1. Al2ZnCdIn2Se8 (Cc): ML-HSE06 hybrid DFT optical dielectric constant 6.0
2. SrFe3(AsO4)3 (Imma): ML-r²SCAN+U and HSE06 optical dielectric constant 3.6
3. YHfNbO6 (yttrium hafnium niobium oxide) (Pna2_1): ML-HSE06 hybrid DFT optical dielectric constant 4.4
4. Ca2PC2N3O4 (I-4): ML-HSE06 hybrid DFT optical dielectric constant 3.0
5. Cs8Na4Ga4AsP7 (Cc): ML-r²SCAN and r²SCAN+rVV10 optical dielectric constant 6.0
6. Rb2NaNpSe4 (rubidium sodium neptunium selenide) (P2/m): ML-r²SCAN and r²SCAN+rVV10 optical dielectric constant 5.9
7. IrSbSi (P2_1/c): ML-r2SCAN meta-GGA optical dielectric constant 20
8. Sr3Ca3P28 (strontium calcium phosphide) (P2_1/c): ML-HSE06 hybrid DFT optical dielectric constant 7.0
9. PbHgZn2Se4 (lead mercury zinc selenide) (I-4): ML-r2SCAN meta-GGA ε_elec from r2SCAN 9
10. Dy3In2Re5W10O30 (Cc): ML-HSE06 hybrid DFT optical dielectric constant 6.6
11. YbSbO3 (R-3): ML-HSE06, on the structure from r²SCAN+U optical dielectric constant 4.0
12. Sc2AlMoO6 (scandium aluminum molybdenum oxide) (R3): ML-HSE06 hybrid DFT optical dielectric constant 4.4
13. Mg2HfTe4 (magnesium hafnium telluride) (Pnna): ML-r2SCAN meta-GGA ε_elec from r2SCAN 9
14. Li2HgSiTeS3 (Cm): ML-r²SCAN and r²SCAN+rVV10 optical dielectric constant 5.8
15. monoclinic potassium holmium double tungstate: ML-HSE06 hybrid DFT optical dielectric constant 3.8
16. Ba3Hf3Hg3Se4S8 (Pc): ML-HSE06 hybrid DFT optical dielectric constant 6.5
17. LiPO3NH3 (Pc): ML-r2SCAN meta-GGA optical dielectric constant 2.4
18. MnB4O7 (Pmn21): ML-r2SCAN meta-GGA optical dielectric constant 3.2
19. BaTl3Cu2As2O9 (P2_13): ML-r²SCAN and HSE06 optical dielectric constant 4.0
20. Mg3HgSb4S10 (Pnma): ML-HSE06 hybrid DFT optical dielectric constant 7.1
21. Pb2V3O9 (lead vanadium oxide) (Cc): ML-HSE06, on the structure from r²SCAN+U optical dielectric constant 4.8
22. Y3MnAlS7 (P63): ML-HSE06 hybrid DFT optical dielectric constant 6.2
23. Cs2PbTa2O7 (cesium lead tantalum oxide) (Imm2): ML-r2SCAN meta-GGA optical dielectric constant 4.3
24. Sc2WN4 (Cmcm): ML-HSEsol optical dielectric constant 7.7
25. CuInSb2P4 (I-4): ML-r2SCAN meta-GGA ε_elec from r2SCAN 17
26. MgMnP4O12 (C2): ML-r2SCAN meta-GGA ε_elec from r2SCAN 2.6
27. Ra2VAsOsO11 (P2_1/m): ML-r2SCAN meta-GGA optical dielectric constant 4.1
28. LiGeNbO5 (Pnma): ML-r2SCAN meta-GGA optical dielectric constant 3.7
29. Rb3Pb2Cl7 (I4/mmm): ML-r²SCAN+U+rVV10 and HSE06 optical dielectric constant 3.1
30. TaTi2Nb3Zn2Se16 (Pnma): ML-HSE06 hybrid DFT optical dielectric constant 11
31. Hg2Pt3O8 (R-3m): ML-HSE06 hybrid DFT optical dielectric constant 6.2
32. Ni3Sn2W2O14 (I4122): ML-HSE06 hybrid DFT optical dielectric constant 4.9